ML estimates for real and hypothetical materials (not simulated directly):

| Formula | Functional | Remark | V_t shift [V] |
|---|---|---|---|
| amorphous SiO2/HfO2 with an oxide layer of 75% Ge and 25% Ag | ML-r2SCAN meta-GGA | a learned potential made the glass; this method failed a lab check; the HfO2 is largely crystalline | -0.489 |
| amorphous SiO2/HfO2 stack with an oxide layer whose cations are 75% lithium and 25% holmium | ML-r2SCAN meta-GGA | a learned potential made the glass; this method failed a lab check; the HfO2 is largely crystalline | -0.757 |
| amorphous SiO2/HfO2 with an oxide layer of W, at 3.6×10¹⁴ cations/cm² | ML-r2SCAN meta-GGA | a learned potential made the glass; this method failed a lab check; the HfO2 is largely crystalline | -0.222 |
| amorphous SiO2/HfO2 stack with an oxide layer whose cations are 50% europium and 50% scandium | ML-r2SCAN meta-GGA | a learned potential made the glass; this method failed a lab check; the HfO2 is largely crystalline | -0.275 |
| amorphous SiO2/HfO2 stack with an oxide layer whose cations are 75% phosphorus and 25% uranium | ML-r2SCAN meta-GGA | a learned potential made the glass; this method failed a lab check; the HfO2 is largely crystalline | -0.533 |
| amorphous SiO2/HfO2 stack with an oxide layer whose cations are 75% radium and 25% silver | ML-r2SCAN meta-GGA | a learned potential made the glass; this method failed a lab check; the HfO2 is largely crystalline | -1.275 |
| amorphous SiO2/HfO2 stack with an oxide layer whose cations are 75% gadolinium and 25% magnesium | ML-r2SCAN meta-GGA | a learned potential made the glass; this method failed a lab check; the HfO2 is largely crystalline | -0.439 |
| stack with a mixed oxide of beryllium (50%) and titanium (50%) between amorphous SiO2 and amorphous HfO2 at a coverage of 10.9×10¹⁴ cations/cm² | ML-r2SCAN meta-GGA | a learned potential made the glass; this method failed a lab check; the HfO2 is largely crystalline | 0.030 |
| amorphous SiO2/HfO2 stack with an oxide layer whose cations are 75% actinium and 25% neodymium | ML-r2SCAN meta-GGA | a learned potential made the glass; this method failed a lab check; the HfO2 is largely crystalline | -0.595 |
| amorphous SiO2/HfO2 stack with an oxide layer whose cations are 75% dysprosium and 25% titanium | ML-r2SCAN meta-GGA | a learned potential made the glass; this method failed a lab check; the HfO2 is largely crystalline | -0.279 |
| amorphous SiO2/HfO2 stack with an oxide layer whose cations are 75% molybdenum and 25% praseodymium | ML-r2SCAN meta-GGA | a learned potential made the glass; this method failed a lab check; the HfO2 is largely crystalline | -0.357 |
| amorphous SiO2/HfO2 with a dipole layer of P oxide | ML-r2SCAN meta-GGA | a learned potential made the glass; this method failed a lab check; the HfO2 is largely crystalline | -0.478 |
| amorphous SiO2/HfO2 stack with an oxide layer whose cations are 50% magnesium and 50% tungsten | ML-r2SCAN meta-GGA | a learned potential made the glass; this method failed a lab check; the HfO2 is largely crystalline | -0.200 |
| amorphous SiO2/HfO2 with an oxide layer of 75% Ti and 25% Cs | ML-r2SCAN meta-GGA | a learned potential made the glass; this method failed a lab check; the HfO2 is largely crystalline | -0.651 |
| amorphous SiO2/HfO2 stack with an oxide layer whose cations are 50% neodymium and 50% lead | ML-r2SCAN meta-GGA | a learned potential made the glass; this method failed a lab check; the HfO2 is largely crystalline | -0.771 |
| amorphous SiO2/HfO2 with an oxide layer of 75% V and 25% C | ML-r2SCAN meta-GGA | a learned potential made the glass; this method failed a lab check; the HfO2 is largely crystalline | -0.279 |